Estimates for ideal, clean interfaces

{"compound": "film of strontium tungstate (001) on aluminum arsenide (110)", "method": "ML-estimated r2SCAN+rVV10", "W_sep [J/m2]": 0.75}
{"compound": "I4/mmm Hf3Te2(001) on P63/mmc Zn(0001)", "method": "ML-estimated r2SCAN+rVV10", "W_sep [J/m2]": 0.51}
{"compound": "film of LiC(011) on Bi2OS2(001)", "method": "ML-estimated r2SCAN+rVV10", "W_sep [J/m2]": 0.35}
{"compound": "film of indium(001) on VNi3(001)", "method": "ML-estimated r2SCAN+rVV10", "W_sep [J/m2]": 2.72}